Learned estimates of DFT results for known or invented materials (not simulated directly):

With ML-r2SCAN, we obtain for BeSnAs2 (P-4m2) (temperature: 300) an isotopically pure average lattice thermal conductivity at 300 K (r2SCAN, BTE) of 38 W/(m·K).

With ML-r2SCAN, we obtain for TiSn9O20 (C2/m) (at 300 K) an isotope-pure lattice thermal conductivity (LTC) of 26 W/(m·K).

Calculations on Rb7Cd4Ge3SbBr6Cl18 (Fm-3m) (temperature: 300) with ML-r2SCAN+rVV10 yield an isotopically pure average lattice thermal conductivity at 300 K (r2SCAN, BTE) of 0.4 W/(m·K).

Calculations on Al2TaCl8 (Imm2) (300 K) with ML-r2SCAN+U+rVV10 yield an isotope-pure lattice thermal conductivity (LTC) of 1.0 W/(m·K).